Wherever a method is named below, the value is a machine-learned estimate of what it would give, not a calculation or measurement. Some random noise has been added.

We consider the complex formed when O at an interstitial site joins a vacant site bordered by four Se in substitutional positions in diamond cubic Si, for which the ML-estimated DFT-HSE06 trap binding energy (last interstitial only, all species neutral, positive if trapped) is about 1.0 eV.
The binding energy (positive if they attract) (between neutral defects) for the Cu-Pd pair (Cu_Ge–Pd_Ge) in zinc-blende SiGe (No. 216, an ordered alloy), according to ML-estimated DFT-HSE06, is 0.00 eV.
Checked the ML-estimated DFT-HSE06 binding energy (positive if they attract) (between neutral defects) for Na_{i}–Pd_{i} in zinc blende SiGe (modeled as an ordered alloy) and got about 1.1 eV.
The binding energy E_b (neutral pair from neutral constituents, positive = bound) that ML-estimated DFT-HSE06 assigns to B on Si's site next to Cl on Si's site in diamond cubic Si (Fd-3m) is about 1.7 eV.
For a copper–niobium defect pair (Cu_i–Nb_Si) in zinc blende Si0.5Ge0.5 (an ordered alloy), the binding energy (energy released on pairing) for neutral defects expected from ML-estimated DFT-HSE06 is 2.4 eV.
The binding energy of the complex for neutral defects (positive if bound) for Ag on Ge's site next to Zn on Ge's site in diamond-cubic Ge (Fd-3m), according to ML-estimated DFT-HSE06, is 0.4 eV.
The ML-estimated DFT-HSE06 data give the association energy (energy released on pairing) for neutral pair from neutral constituents for the Nb-Ni pair (Nb_i–Ni_Ge) in α-Ge as 2.22 eV.
For the pairing energy (positive if bound) for neutral pair from neutral constituents for the Mn-Na pair (Mn_i–Na_i) in diamond cubic silicon, the ML-estimated DFT-HSE06 value is 1.0 eV.
Q: What is the ML-estimated DFT-HSE06 neutral-interstitial binding energy for diamond cubic Si (Fd3̄m) containing the C_i defect attached to a dopant-vacancy complex of composition PV? A: 4.4 eV.
This section concerns a pair made of a substitutional O impurity and an interstitial Fe atom (O_Si–Fe_i) in Si (elemental silicon), whose Eb (energy cost of separating the pair) for neutral pair from neutral constituents in ML-estimated DFT-HSE06 is 2.0 eV.
According to ML-estimated DFT-HSE06, the binding energy (positive if they attract) (between neutral defects) for the complex formed by a missing Ge atom and a Sn atom occupying a Si lattice site (v_Ge–Sn_Si) in zinc-blende Si0.5Ge0.5 (an ordered alloy) equals about 0.9 eV.
Density functional theory with ML-estimated DFT-HSE06 puts the binding energy (positive if they attract) (between neutral defects) for Cr on Ge's site next to interstitial F in zinc-blende SiGe (F-43m, an ordered alloy) at about 1.5 eV.
Note on a niobium–tin defect pair (Nb$_{\mathrm{i}}$–Sn$_{\mathrm{Si}}$) in elemental silicon-I: pairing energy (> 0 is attractive) for neutral defects with ML-estimated DFT-HSE06 is 0.3 eV.
We report the ML-estimated DFT-HSE06 binding energy (positive if they attract) (between neutral defects) for Ba on Si's site next to Co on Ge's site in zinc-blende SiGe (F-43m, an ordered alloy) as about 1.8 eV.
In ML-estimated DFT-HSE06, the E<sub>b</sub> (positive means attraction) for neutral pair from neutral constituents associated with the Ni-Pd pair (Ni<sub>Ge</sub>–Pd<sub>i</sub>) in zinc-blende Si<sub>0.5</sub>Ge<sub>0.5</sub> (alloy with ordered site occupancy) is about 1.6 eV.
